Estimated by a model fitted to DFT

Formula  Functional  Remark  Result
Pm-3m TiRe (100) covered by P6<sub>3</sub>/mmc cobalt (10-11)  ML-estimated r²SCAN+rVV10  -  work per unit area to separate the interface into two free surfaces 4.8 J m-2
P6<sub>3</sub>/mmc thulium (10-10) covered by Pmmn Cu<sub>3</sub>Sn (001)  ML-estimated r²SCAN+rVV10  -  work per unit area to separate the interface into two free surfaces 2.9 J m-2
Al3Sc(111) on OsO2(110) (rutile structure)  ML-estimated r²SCAN+rVV10  this method has passed no lab check, and failed one on pairs that react  reversible work per unit area to separate the interface into two free surfaces 3.5 J m-2
P63mc Ru7B3(0001) on Fm-3m BaF2(111)  ML-estimated r²SCAN+rVV10  this method failed a lab check: work of separation  work per unit area to separate the interface into two free surfaces 1 J m-2